Machine-learning estimates for known or invented materials (not calculations)

Calculations on radium bismuth oxide (RaBi$_{2}$O$_{4}$) [#5] with ML-r2SCAN+rVV10 shifted to the HSE06 gap yield an index of refraction at 589 nm of 2.15.
With ML-r2SCAN+rVV10 with HSE06 band edges, we obtain for the ThO$_{2}$(111)/LiF(100) interface a barrier height for electrons going from the substrate to the film of -2.95 eV.
With ML-r2SCAN+rVV10, we obtain for Sm6CoCa2 [P-62m] (remark: 4f moments left out) a transport spin polarisation of 3 %.
Calculations on Sr$_{6}$Au$_{2}$N$_{3}$Cl [#164] with ML-r2SCAN shifted to the HSE06 gap yield a refractive-index anisotropy at 589 nm of 0.233.